Estimated by a model fitted to DFT

Crystal & Functional & Remark & Work of separation [J m⁻²] \\
\hline
P6$_3$/mmc Pt$_2$Si$_3$(0001)/Fm-3m Ag(100) stack & estimated r2SCAN+rVV10 & - & 1.92 \\
P4/nmm CuMnAs(001)/I4/m Ba$_2$CaWO$_6$(110) stack & estimated r2SCAN+rVV10 & this method failed a lab check: work of separation & 1.17 \\
P21/m MoTe2(001) on Fd-3m C(110) & estimated r2SCAN+rVV10 & this method failed a lab check: work of separation & 0.54 \\
Pm-3m TbMg(110)/R3c BiAlO$_3$(11-20) stack & estimated r2SCAN+rVV10 & this method failed a lab check: work of separation & 3.68 \\
P6/mmm ThNi2(0001) on Im-3m Mo(110) & estimated r2SCAN+rVV10 & - & 4.62 \\
Pnma IrSi(101)/R-3m SrCN$_2$(11-20) stack & estimated r2SCAN+rVV10 & this method failed a lab check: work of separation & 0.79 \\
Fd-3m YPt$_2$(110)/P6$_3$/m Nb$_3$Te$_4$(10-10) stack & estimated r2SCAN+rVV10 & - & 2.05 \\
P63/mmc Be(0001) on P-3m1 HfS2(0001) & estimated r2SCAN+rVV10 & this method failed a lab check: work of separation & 0.36 \\
Cmcm YSi(111)/Fm-3m Pt(110) stack & estimated r2SCAN+rVV10 & - & 4.42 \\
Fm-3m Pd(100) on Pm-3m RuAl(110) & estimated r2SCAN+rVV10 & - & 4.26 \\
P6$_3$/mmc Ti$_2$GaC(0001)/P2$_1$ HfZrO$_4$(001) [ferroelectric hafnia (100)] stack & estimated r2SCAN+rVV10 & this method failed a lab check: work of separation & 3.28 \\
I4/mmm NbGa$_3$(112)/4H SiC(11-20) stack & estimated r2SCAN+rVV10 & this method failed a lab check: work of separation & 2.61 \\
Pm-3m PdCu$_3$(100)/Pnma ThSe$_2$(101) stack & estimated r2SCAN+rVV10 & this method failed a lab check: work of separation & 1.61 \\
Pnma NiSi(001)/P6$_3$/mmc TiSe(10-10) stack & estimated r2SCAN+rVV10 & - & 1.47 \\
Fm-3m La(110) on Fm-3m Li3Sb(110) & estimated r2SCAN+rVV10 & this method failed a lab check: work of separation & 1.11 \\
Cccm SrGa$_2$Te$_4$(010)/R-3c InF$_3$(10-11) stack & estimated r2SCAN+rVV10 & - & 0.77 \\
I4/mmm Hf$_3$Te$_2$(001)/Fd-3m Ge(100) stack & estimated r2SCAN+rVV10 & this method failed a lab check: work of separation & 0.4 \\
P21/m TaSe3(001) on P63/mmc VP(10-10) & estimated r2SCAN+rVV10 & - & 0.59 \\
Fm-3m PrH$_2$(110)/P4/mbm Ta$_3$B$_2$(110) stack & estimated r2SCAN+rVV10 & - & 2.61 \\
Cmc2$_1$ MoP$_2$(010)/Fm-3m LaH$_2$(111) stack & estimated r2SCAN+rVV10 & - & 2 \\
P4/nmm BaHCl(001)/Pa-3 MgTe$_2$(100) stack & estimated r2SCAN+rVV10 & - & 0.23 \\
I4/m Nb$_5$Se$_4$(110)/P6$_3$/mmc Hf(0001) stack & estimated r2SCAN+rVV10 & - & 2.56 \\
P6$_3$/mmc Ru(10-11)/I-42d CuGaSe$_2$(103) stack & estimated r2SCAN+rVV10 & this method failed a lab check: work of separation & 3.06 \\
I-43d Y$_2$C$_3$(100)/P4/nmm Ba$_2$OTe(001) stack & estimated r2SCAN+rVV10 & this method failed a lab check: work of separation & 0.57 \\
I4/mmm WSi2(001) on R-3m SrZrN2(10-14) & estimated r2SCAN+rVV10 & this method failed a lab check: work of separation & 1.3 \\
Pm-3m ZrRh3(110) on R-3c LaAlO3(10-14) & estimated r2SCAN+rVV10 & this method failed a lab check: work of separation & 2.05 \\
F-43m BeTe(100)/Fm-3m BaO(100) stack & estimated r2SCAN+rVV10 & - & 1.72 \\
Cmcm NbB(010) on Pm-3m VIr3(110) & estimated r2SCAN+rVV10 & - & 5.38 \\
P6$_3$/mmc NbSe$_2$(0001)/Pa-3 PdAs$_2$(100) stack & estimated r2SCAN+rVV10 & - & 0.69 \\
Cmce KO(010) on Fm-3m NaCl(110) & estimated r2SCAN+rVV10 & - & 0.37 \\
Fddd TiGe$_2$(001)/P6/mmm AlB$_2$(0001) stack & estimated r2SCAN+rVV10 & - & 2.94 \\
P-6m2 TaN(10-10)/Pnma Li$_3$PO$_4$(100) stack & estimated r2SCAN+rVV10 & this method failed a lab check: work of separation & 0.5 \\